ML estimates for known or invented materials (not calculations).

When Hf$_{3}$Ta on an amorphous HfSiO$_{4}$ substrate is calculated with ML-DFT (r2SCAN) (remark: a learned potential made the glass), the W$_{sep}$ (unrelaxed) is 3.07 J m⁻².
When Tc$_{3}$Au on an amorphous Al$_{2}$O$_{3}$ substrate is calculated with ML-DFT (r2SCAN) (remark: a learned potential made the glass), the W$_{sep}$ (unrelaxed) is 1.08 J m⁻².
When crystalline ScRu on an amorphous Al$_{2}$O$_{3}$ substrate is calculated with ML-DFT (r2SCAN) (remark: a learned potential made the glass), the W$_{sep}$ (unrelaxed) is 4.07 J m⁻².
When Be$_{3}$Ti on an amorphous SiO$_{2}$ substrate is calculated with ML-DFT (r2SCAN) (remark: a learned potential made the glass), the W$_{sep}$ (unrelaxed) is 2.53 J m⁻².
When NbRe on an amorphous HfO$_{2}$ substrate, with 7 interfacial O atoms per nm² is calculated with ML-DFT (r2SCAN) (remark: a learned potential made the glass), the W$_{sep}$ (unrelaxed) is 3.21 J m⁻².
When crystalline HfBaN2 on amorphous Al2O3 is calculated with ML-DFT (r2SCAN) (remark: a learned potential made the glass), the W$_{sep}$ (unrelaxed) is 2.11 J m⁻².
We ran ML-DFT (r2SCAN) on TiOs on an amorphous ZrO$_{2}$ substrate (remark: a learned potential made the glass) and found that its W$_{sep}$ (unrelaxed) is 3.72 J m⁻².
When crystalline HfNbN2 on amorphous HfSiO4 is calculated with ML-DFT (r2SCAN) (remark: a learned potential made the glass), the W$_{sep}$ (unrelaxed) is 0.69 J m⁻².
When crystalline HfLu on an amorphous Al$_{2}$O$_{3}$ substrate, with 4.5 interfacial O atoms per nm² is calculated with ML-DFT (r2SCAN) (remark: a learned potential made the glass), the W$_{sep}$ (unrelaxed) is 3.68 J m⁻².
When largely disordered IrTi on an amorphous Al$_{2}$O$_{3}$ substrate, with 2 interfacial O atoms per nm² is calculated with ML-DFT (r2SCAN) (remark: a learned potential made the glass), the W$_{sep}$ (unrelaxed) is 3.50 J m⁻².
We ran ML-DFT (r2SCAN) on Pt$_{3}$Re on an amorphous ZrO$_{2}$ substrate (remark: a learned potential made the glass) and found that its W$_{sep}$ (unrelaxed) is 1.72 J m⁻².
When crystalline Cr3W on amorphous Al2O3 with 4.5 O/nm² between them is calculated with ML-DFT (r2SCAN) (remark: a learned potential made the glass), the W$_{sep}$ (unrelaxed) is 1.91 J m⁻².
When crystalline Ti$_{3}$AlN$_{4}$ on an amorphous HfO$_{2}$ substrate, with 2 interfacial O atoms per nm² is calculated with ML-DFT (r2SCAN) (remark: a learned potential made the glass), the W$_{sep}$ (unrelaxed) is 3.75 J m⁻².
When crystalline Ti$_{3}$Tl on an amorphous Al$_{2}$O$_{3}$ substrate is calculated with ML-DFT (r2SCAN) (remark: a learned potential made the glass), the W$_{sep}$ (unrelaxed) is 2.95 J m⁻².
We ran ML-DFT (r2SCAN) on crystalline Nb$_{3}$N on an amorphous HfO$_{2}$ substrate, with 4.5 interfacial O atoms per nm² (remark: a learned potential made the glass) and found that its W$_{sep}$ (unrelaxed) is 3.69 J m⁻².
When Re3Cu on amorphous SiO2 is calculated with ML-DFT (r2SCAN) (remark: a learned potential made the glass), the W$_{sep}$ (unrelaxed) is 0.91 J m⁻².
We ran ML-DFT (r2SCAN) on largely disordered Sr$_{3}$Al on an amorphous HfSiO$_{4}$ substrate, with 7 interfacial O atoms per nm² (remark: a learned potential made the glass) and found that its W$_{sep}$ (unrelaxed) is 2.48 J m⁻².
We ran ML-DFT (r2SCAN) on Ca$_{3}$Au on an amorphous Al$_{2}$O$_{3}$ substrate (remark: a learned potential made the glass) and found that its W$_{sep}$ (unrelaxed) is 2.49 J m⁻².
We ran ML-DFT (r2SCAN) on crystalline Nb$_{3}$HfN$_{4}$ on an amorphous ZrO$_{2}$ substrate, with 4.5 interfacial O atoms per nm² (remark: a learned potential made the glass) and found that its W$_{sep}$ (unrelaxed) is 4.82 J m⁻².
When Co$_{3}$Fe on an amorphous HfO$_{2}$ substrate, with 2 interfacial O atoms per nm² is calculated with ML-DFT (r2SCAN) (remark: a learned potential made the glass), the W$_{sep}$ (unrelaxed) is 2.37 J m⁻².
We ran ML-DFT (r2SCAN) on Ru$_{3}$Pt on an amorphous HfO$_{2}$ substrate (remark: a learned potential made the glass) and found that its W$_{sep}$ (unrelaxed) is 1.91 J m⁻².
We ran ML-DFT (r2SCAN) on crystalline Hf$_{3}$ZrN$_{4}$ on an amorphous ZrO$_{2}$ substrate (remark: a learned potential made the glass) and found that its W$_{sep}$ (unrelaxed) is 2.94 J m⁻².
We ran ML-DFT (r2SCAN) on Hf$_{3}$Cr on an amorphous SiO$_{2}$ substrate (remark: a learned potential made the glass) and found that its W$_{sep}$ (unrelaxed) is 3.20 J m⁻².
We ran ML-DFT (r2SCAN) on largely disordered BeTa on an amorphous HfO$_{2}$ substrate, with 7 interfacial O atoms per nm² (remark: a learned potential made the glass) and found that its W$_{sep}$ (unrelaxed) is 2.86 J m⁻².
We ran ML-DFT (r2SCAN) on crystalline TaC on an amorphous HfSiO$_{4}$ substrate (remark: a learned potential made the glass) and found that its W$_{sep}$ (unrelaxed) is 1.28 J m⁻².
We ran ML-DFT (r2SCAN) on Lu$_{3}$Pt on an amorphous SiO$_{2}$ substrate (remark: a learned potential made the glass) and found that its W$_{sep}$ (unrelaxed) is 2.98 J m⁻².
When In$_{3}$Pt on an amorphous Al$_{2}$O$_{3}$ substrate, with 2 interfacial O atoms per nm² is calculated with ML-DFT (r2SCAN) (remark: a learned potential made the glass), the W$_{sep}$ (unrelaxed) is 1.60 J m⁻².
When crystalline Hf$_{3}$ScN$_{4}$ on an amorphous ZrO$_{2}$ substrate is calculated with ML-DFT (r2SCAN) (remark: a learned potential made the glass), the W$_{sep}$ (unrelaxed) is 2.92 J m⁻².
When Zn$_{3}$Be on an amorphous HfO$_{2}$ substrate is calculated with ML-DFT (r2SCAN) (remark: a learned potential made the glass), the W$_{sep}$ (unrelaxed) is 1.73 J m⁻².
When crystalline Co$_{3}$Ti on an amorphous Al$_{2}$O$_{3}$ substrate, with 7 interfacial O atoms per nm² is calculated with ML-DFT (r2SCAN) (remark: a learned potential made the glass), the W$_{sep}$ (unrelaxed) is 2.75 J m⁻².
When crystalline Ti$_{3}$Pb on an amorphous HfO$_{2}$ substrate, with 4.5 interfacial O atoms per nm² is calculated with ML-DFT (r2SCAN) (remark: a learned potential made the glass), the W$_{sep}$ (unrelaxed) is 3.43 J m⁻².
We ran ML-DFT (r2SCAN) on crystalline MoIrN$_{2}$ on an amorphous HfO$_{2}$ substrate, with 2 interfacial O atoms per nm² (remark: a learned potential made the glass) and found that its W$_{sep}$ (unrelaxed) is 3.03 J m⁻².